Interstitial nitrogen in N2SSn2 [Immm, no. 71] (at the allowed chemical potentials that minimize its formation energy) was studied in ML-r2SCAN with HSE06 band edges (remark: further charges may be stable), where its formation energy with Fermi level at valence band top (charge +2) equals 2.6 eV.
Within ML-r2SCAN, Cu10Fe4Ge7Tb2 [P-62m, no. 189] is found to have a reflectance (dip in reflectance) of 49 %.